Estimates from a network trained on simulations for materials that may not exist (not simulated directly)

crystal & space group & method & electronic permittivity \\
\hline
Be₃CdSe₄ & P4̄3m & ML-hybrid DFT (HSE06) & 5.74 \\